Approximate values: calculated results with some random noise added.

For vacancy-assisted diffusion of substitutional Sn on Si sites in 4H-carborundum (q=-2, unpaired electrons: 2), the approximate HSE06 highest saddle-point energy for solute jumps is about 1.49 eV.
For reference, the approximate HSE06 highest saddle-point energy for solute jumps for vacancy-assisted diffusion of substitutional Sc on Al sites in wurtzite aluminium nitride (q=-3) is 1.18 eV.
Approximate r²SCAN puts the highest saddle-point energy for solute jumps for vacancy-assisted diffusion of substitutional In on Al sites in corundum aluminum(III) oxide (q=-3) at 2.64 eV.
For Mg migration by the vacancy mechanism in InP (F-43m, zinc-blende, on In's site, paired with a vacancy of In, charge -4) (remark: The guest and the vacancy have formal charges of one sign, so they may repel, and be kept together only by the definition; In r2SCAN a form with the empty site further from the guest, or the host further rearranged, lies up to 0.2 eV below the lowest compact form), we find the approximate r²SCAN highest saddle-point energy for solute jumps to be 1.6 eV.
Applied to vacancy-assisted diffusion of substitutional Sn on Ti sites in rutile titanium(IV) oxide (q=-4), approximate HSE06 gives the highest saddle-point energy for solute jumps as about 2.11 eV.
Here the highest saddle-point energy for solute jumps for Ge migration by the vacancy mechanism in BAs (F-43m, zinc-blende, on B's site, paired with a vacancy of B, charge -2) is given by approximate r²SCAN as 2.13 eV.
As for vacancy-assisted diffusion of substitutional Ti on Ru sites in hcp elemental ruthenium, the highest saddle-point energy for solute jumps with approximate r²SCAN comes out at about 0.80 eV.
For vacancy-assisted diffusion of substitutional vanadium on Nb sites in bcc columbium, we find the approximate r²SCAN highest saddle-point energy for solute jumps to be 1.39 eV.
The approximate r²SCAN value of the highest saddle-point energy for solute jumps for vacancy-assisted diffusion of substitutional Ti on Nb sites in bcc columbium is about 0.3 eV.
Method: approximate HSE06; property: highest saddle-point energy for solute jumps; structure: Ge migration by the vacancy mechanism in TiO2 (P42/mnm, rutile, on Ti's site, paired with a vacancy of Ti, charge -4); value: 1.47 eV.
Entry for vacancy-assisted diffusion of substitutional Ti on Ni sites in fluorite-type nickel disilicide (remark: In r2SCAN the search met a form with two or more host atoms on other elements' sites, 1.3 eV under the path's top; The r2SCAN search in 96 sites also met a path whose top is at only about 2.2 eV): approximate r²SCAN highest saddle-point energy for solute jumps = 2.69 eV.
The highest saddle-point energy for solute jumps that approximate r²SCAN assigns to vacancy-assisted diffusion of substitutional Mg on Ir sites in fcc iridium is 1.20 eV.
Turning to vacancy-assisted diffusion of substitutional O on Se sites in bulk 2H-tungsten(IV) selenide (q=0), the approximate HSE06 highest saddle-point energy for solute jumps amounts to 2.95 eV.
The highest saddle-point energy for solute jumps obtained with approximate r²SCAN for Sc migration by the vacancy mechanism in ZnTe (F-43m, zinc-blende, on Zn's site, paired with a vacancy of Zn, charge -1) is about 0.9 eV.
Based on approximate HSE06, the highest saddle-point energy for solute jumps for Ga migration by the vacancy mechanism in BAs (F-43m, zinc-blende, on B's site, paired with a vacancy of B, charge -3) (remark: The r2SCAN search in 216 sites also met a path whose top is at only about 3.4 eV) is estimated at 0.99 eV.
